Estimates for ideal, clean interfaces

We ran estimated r²SCAN+rVV10 on niobium diboride (0001) with an erbium arsenide (100) overlayer and found that its W_sep is 2.79 J m-2.
We ran estimated r²SCAN+rVV10 on PrPt₂(111) with a tantalum diantimonide (101̄) overlayer and found that its W_sep is 2.28 J m-2.
We ran estimated r²SCAN+rVV10 on cobalt(II,III) oxide (100) with a cesium lead chloride (100) overlayer and found that its W_sep is 1.15 J m-2.
We ran estimated r²SCAN+rVV10 on GST124(0001) with a PrPt₂(111) overlayer (remark: this method failed a lab check: work of separation) and found that its W_sep is 1.86 J m-2.
We ran estimated r²SCAN+rVV10 on indium fluoride (0001) with a silver cobalt oxide (0001) overlayer and found that its W_sep is 0.98 J m-2.
When dihafnium silicide (211) with an yttrium dihydride (110) overlayer is calculated with estimated r²SCAN+rVV10, the W_sep is 1.84 J m-2.
We ran estimated r²SCAN+rVV10 on actinium dihydride (111) with a Co₂MnGa(110) overlayer and found that its W_sep is 2.06 J m-2.
When zinc oxide (112̄0) with an YGa₂(101̄1) overlayer is calculated with estimated r²SCAN+rVV10 (remark: this method failed a lab check: work of separation), the W_sep is 1.89 J m-2.
We ran estimated r²SCAN+rVV10 on bismuth(0001) with a hafnium diboride (101̄1) overlayer and found that its W_sep is 0.98 J m-2.
When silver indium selenide (101) with a strontium(101̄0) overlayer is calculated with estimated r²SCAN+rVV10 (remark: this method failed a lab check: work of separation), the W_sep is 1.86 J m-2.
We ran estimated r²SCAN+rVV10 on Pm-3m PrHg(111) on C2/c ZnSiO3(100) (remark: this method failed a lab check: work of separation) and found that its W_sep is 2.48 J m-2.
We ran estimated r²SCAN+rVV10 on titanium trialuminide (001) with a molybdenum disilicide (001) overlayer and found that its W_sep is 3.52 J m-2.
When tetragonal germanium dioxide (100) with a magnesium tetraboride (100) overlayer is calculated with estimated r²SCAN+rVV10, the W_sep is 1.42 J m-2.
We ran estimated r²SCAN+rVV10 on terbium arsenide (100) with an YPd₃(111) overlayer and found that its W_sep is 2.07 J m-2.
We ran estimated r²SCAN+rVV10 on Ba₂ZrO₄(001) with a germanium(110) overlayer and found that its W_sep is 0.64 J m-2.
When Pm-3m NbIr3(111) on P-31m Ta2N(0001) is calculated with estimated r²SCAN+rVV10, the W_sep is 6.08 J m-2.